Surrogate-model predictions

Crystal & Functional & Remark & Work of separation [J/m2] \\
\hline
Ag(100) grown on CuAlS$_{2}$(110) & ML-predicted r²SCAN+rVV10 & this method failed a lab check: work of separation & 0.92 \\
I41/amd Sn(100) on Pnma Sb2S3(100) & ML-predicted r²SCAN+rVV10 & this method failed a lab check: work of separation & 0.35 \\
P6/mmm NbAu2(10-10) on I-4 ZnIn2Te4(100) & ML-predicted r²SCAN+rVV10 & this method failed a lab check: work of separation & 1.88 \\
BaMg$_{2}$Bi$_{2}$(0001) grown on tetragonal BaTiO$_{3}$(100) & ML-predicted r²SCAN+rVV10 & - & 1.35 \\
TmTl(100) grown on SiS$_{2}$(110) & ML-predicted r²SCAN+rVV10 & this method failed a lab check: work of separation & 2.03 \\
HfRu(110) grown on MgAl$_{2}$Se$_{4}$(0001) & ML-predicted r²SCAN+rVV10 & this method failed a lab check: work of separation & 0.82 \\
Mo(100) grown on RuO$_{2}$(100) & ML-predicted r²SCAN+rVV10 & - & 4.03 \\
ThN(111) grown on HfMo$_{2}$(111) & ML-predicted r²SCAN+rVV10 & - & 3.73 \\
AuZn(110) grown on NbSb$_{2}$(20$\bar{1}$) & ML-predicted r²SCAN+rVV10 & - & 1.37 \\
Cr$_{2}$AlC(10$\bar{1}$0) grown on HoNiSb(110) & ML-predicted r²SCAN+rVV10 & this method failed a lab check: work of separation & 1.88 \\
Fm-3m Au(111) on P63/m Sr3GaN3(0001) & ML-predicted r²SCAN+rVV10 & this method failed a lab check: work of separation & 1.37 \\
AgCl(100) grown on GaP(100) & ML-predicted r²SCAN+rVV10 & - & 1.02 \\